# Predictions of a model fitted to DFT (not simulated directly)

Calculations on a dilute La solute in Fe (space group Fm-3m) with ML-r²SCAN yield an impurity solution energy relative to its pure element of 3.8 eV.
Calculations on a dilute Si solute in Zn (space group P63/mmc) with ML-r²SCAN yield an impurity solution energy relative to its pure element of 0.8 eV.
With ML-r2SCAN+rVV10, we obtain for a dilute Te solute in Sn (space group C2/m) an impurity solution energy relative to its pure element of 0.0 eV.
With ML-r²SCAN, we obtain for a single zinc impurity atom in Ti (space group P6₃/mmc, No. 194) an impurity solution energy relative to its pure element of -0.3 eV.